Estimated by a model fitted to DFT

* silicon, N in place of one Si atom next to a Fe_i interstitial: ML-HSE06 binding energy of the +1 complex 1.02 eV
* rhombohedral LaAlO3, substitutional As on the O site immediately neighbouring In at a site normally held by Al: ML-estimated HSE06 (remark: shallow levels aren't counted) transition level above valence band (+3/+1) 1.72 eV
* α-quartz SiO2 [P3221], strontium atom occupying a silicon site beside a sulfur atom occupying an oxygen site: ML-estimated HSE06 defect-pair binding energy for S_O(0) + Sr_Si(-1) → S_O–Sr_Si(-1) 2.24 eV
* 4H-SiC, 1NN complex of Al occupying one Si site with substitutional Sc on the C site: ML-HSE06 binding energy associated with Al_Si(-1) + Sc_C(0) → Al_Si–Sc_C(-1) 0.32 eV
* sphalerite ZnSe, P at a site normally held by Zn and the Sc_Zn substitutional defect on neighbouring sites: surrogate HSE06 pair binding energy for a Fermi level at the conduction band's bottom 0.64 eV
* wurtzite GaN, complex of Be replacing a Ga atom and a N_i interstitial: surrogate HSE06 (remark: shallow levels aren't counted) CBM-referenced depth of ε(+2/+1) 2.33 eV
* HfSiO4 [I41/amd], Cu on Si's site next to Sr on Hf's site: ML-predicted HSE06 fixed-charge binding energy (q = -1) 0.85 eV
* 2H-MoS2 [P63/mmc], beryllium on the molybdenum site next to yttrium at a molybdenum site: ML-estimated HSE06 complex binding energy, Be_Mo(-1) + Y_Mo(-1) → Be_Mo–Y_Mo(-2) 0.92 eV
* rhombohedral YOF, interstitially diffusing Pt with charge 0: ML-predicted HSE06 migration barrier 1.36 eV
* bixbyite In2O3 [Ia-3], C_O-Te_O complex: surrogate HSE06 binding energy (positive if they attract) (C_O(+2) + Te_O(0) → C_O–Te_O(+2)) 0.9 eV
* monoclinic ZrO2 [P21/c], Ga_O substitutional defect next to Hf occupying one Zr site: ML-predicted HSE06 (remark: shallow levels aren't counted) energy of the +1/0 transition below the conduction band bottom 2.31 eV
* cuprite Cu2O, 1NN complex of Cl substituting for O with the C-on-Cu substitution: ML-HSE06 (remark: shallow levels aren't counted) location of ε(0/-1) above the valence band edge 1.73 eV
* HfZrO4 [Pc], Mg on the Hf site beside Ca on the Hf site, an ordered alloy: surrogate HSE06 (remark: shallow levels aren't counted) ε(-1/-2) referenced to the valence band edge 1.28 eV
* wurtzite ZnO, As_int, q = -1: estimated r2SCAN activation energy for migration 1.07 eV
* monoclinic HfO2, La_Hf substitution beside substitutional Br on the O sublattice: ML-predicted HSE06 binding energy for all-neutral constituents 5.2 eV
* wurtzite AlN, B_Al-Sn_Al pair: surrogate HSE06 binding energy associated with B_Al(+1) + Sn_Al(+1) → B_Al–Sn_Al(+2) -0.33 eV
* CdTe [F-43m], interstitial Ti atoms with charge +1, zinc-blende: ML-HSE06 diffusion barrier 1.07 eV
* zinc-blende GaAs, La at a Ga site next to a Ga vacancy: surrogate HSE06 (remark: shallow levels aren't counted) transition level above valence band (-1/-2) 0.61 eV
* beta-Si3N4 [P63/m], complex of a Mg_Si substitution and Nb at a Si site: ML-estimated HSE06 (remark: shallow levels aren't counted) transition level above valence band (-2/-3) 5.32 eV
* BAs [F-43m], Ge_int(0), zinc-blende: ML-r2SCAN long-range migration barrier 1.48 eV
* zinc-blende AlAs [F-43m], Si_Al substitutional defect paired with substitutional Hf on the Al site at nearest-neighbour distance: ML-HSE06 (remark: shallow levels aren't counted) transition level above valence band (+2/+1) 1.6 eV
* zircon-type ZrSiO4, F occupying one O site in the first coordination shell of one Cr atom in an interstitial position: ML-estimated HSE06 reaction energy gain for F_O(-1) + Cr_i(-1) → F_O–Cr_i(-2) 0.85 eV
* Al [Fm-3m], B_Al bound to a nearest-neighbour Al vacancy, fcc: ML-r2SCAN diffusion barrier 1.29 eV
* α-Al2O3, one In atom in place of a host Al atom adjacent to Nb occupying one Al site: ML-predicted HSE06 binding energy when E_F lies at the valence band's top -0.14 eV